Neural-network predictions for known or invented materials (not simulated directly):

ML-DFT (r2SCAN) run on Sr4H6O (P63mc), (10-10) surface finished: ionization energy = 4.50 eV
ML-DFT (r2SCAN) run on Ca2ZnGeSe3S (Pc), (010) surface finished: ionization energy = 4.89 eV